Machine-learning estimates, not calculations

- silicon, Cl_Si-Se_Si pair: ML-estimated HSE06 binding energy for E_F pinned at the conduction band's bottom 2.4 eV
- HfZrO4 (Pc), complex of B replacing a Hf atom and a Ga atom occupying a Hf site, an ordered alloy: ML-HSE06 binding energy (positive if they attract) (Fermi level at the conduction band's bottom) -0.29 eV
- HfSiO4 (I41/amd), single F interstitial as a nearest neighbour of the Cu_i defect: estimated HSE06 E_B (neutral) 5.45 eV
- 2H-MoS2, nearest-neighbor pair of a Ni atom at an interstitial site and W on the Mo site: surrogate HSE06 energy released by the reaction W_Mo(0) + Ni_i(+1) → W_Mo–Ni_i(+1) -0.06 eV
- 4H-SiC, nearest-neighbor pair of a K_i interstitial and a P atom occupying a C site: surrogate HSE06 binding energy (positive if they attract) (P_C(+1) + K_i(+1) + 2 e⁻ → P_C–K_i(0)) -0.02 eV
- zinc-blende InP (F-43m), Ti_In-Y_In pair: ML-estimated HSE06 binding energy of the neutral pair 0.03 eV
- rock-salt MgO, La in place of one Mg atom beside F replacing an O atom: ML-HSE06 binding energy at E_F = the valence band's top -0.48 eV
- Ge-I, nearest-neighbor pair of an extra, interstitial O atom and a Li interstitial: ML-estimated HSE06 energy released by the reaction Li_i(+1) + O_i(0) → Li_i–O_i(+1) 0.38 eV
- wurtzite GaN, Hf at a site normally held by Ga in the first coordination shell of an extra Be atom between lattice sites: ML-predicted HSE06 binding energy (positive if they attract) (Hf_Ga(+1) + Be_i(+2) → Hf_Ga–Be_i(+3)) -0.89 eV
- zinc-blende BAs, interstitial H beside Ca at a B site: ML-predicted HSE06 binding energy of the complex formed via Ca_B(-1) + H_i(-1) → Ca_B–H_i(-2) -0.22 eV
- polar orthorhombic HfO2, I on the O site next to an O interstitial: ML-predicted HSE06 binding energy (positive if they attract) (between neutral defects) 3.33 eV
- α-quartz SiO2 (P3221), 1NN complex of the Li interstitial with one H atom in an interstitial position: surrogate HSE06 binding energy of the neutral pair 4.66 eV